# A fitted model's guesses for real and hypothetical materials (not calculations)

Calculations on Zr2AgRhO5 [Pnma] with ML-HSE06 yield a hole effective mass of 2.3 m₀.

With ML-r2SCAN+U, we obtain for Y2MgMnO6 [C2/m] a hole effective mass of 2.5 m₀.

Calculations on LaAsSe [Pnma] with ML-r2SCAN yield a hole effective mass of 0.6 m₀.

With ML-r2SCAN+rVV10, we obtain for C22H26N4O4 [P-1] a hole effective mass of 9 m₀.

Calculations on RbFeI4 [P2_1/c] with ML-r2SCAN+U+rVV10 yield a hole effective mass of 2.9 m₀.

With ML-r2SCAN, we obtain for MgSiO3 [P21/c] a hole effective mass of 7 m₀.

With ML-r2SCAN+rVV10, we obtain for Tl4ICl3 [Pmmm] a hole effective mass of 0.4 m₀.

With ML-r2SCAN+rVV10, we obtain for InSnS3 [P-31m] a hole effective mass of 1.0 m₀.

With ML-r2SCAN+U, we obtain for YHoC2O6 [Imma] a hole effective mass of 2.1 m₀.

Calculations on K3RbSr2Rh4O14 [P-1] with ML-r2SCAN yield a hole effective mass of 10 m₀.

With ML-r2SCAN+U, we obtain for AgCeCu2Cl8 [P-1] a hole effective mass of 6 m₀.

With ML-r2SCAN, we obtain for Al2ZnTeSeS2 [P2_1/c] a hole effective mass of 1.1 m₀.

With ML-r2SCAN+U, we obtain for Rb6Mn6Co5O25 [P2_1/c] a hole effective mass of 17 m₀.

With ML-r2SCAN, we obtain for Ca2YSbO6 [Pc] a hole effective mass of 6 m₀.

Calculations on K6W10O33 [P-1] with ML-r2SCAN yield a hole effective mass of 11 m₀.

Calculations on Gd6H5Cl3O2 [P212121] with ML-r2SCAN+rVV10 yield a hole effective mass of 4 m₀.

With ML-r2SCAN+rVV10, we obtain for TlYGeBr6 [P312] a hole effective mass of 1.5 m₀.

With ML-r2SCAN, we obtain for MgGaAlS4 [Pnma] a hole effective mass of 1.4 m₀.

Calculations on Fe2ZnTeO6 [C2/c] with ML-r2SCAN yield a hole effective mass of 7 m₀.

Calculations on BaYAuSe3 [P-42m] with ML-r2SCAN+rVV10 yield a hole effective mass of 0.7 m₀.

Calculations on K2NiGe3O8 [P4_332] with ML-r2SCAN+U yield a hole effective mass of 15 m₀.

With ML-r2SCAN, we obtain for Sr2PaN3 [C2/m] a hole effective mass of 1.3 m₀.

Calculations on Rb2FrI3O12 [R-3m] with ML-r2SCAN yield a hole effective mass of 6 m₀.

With ML-r2SCAN, we obtain for Mg4HfN4 [P1] a hole effective mass of 2.7 m₀.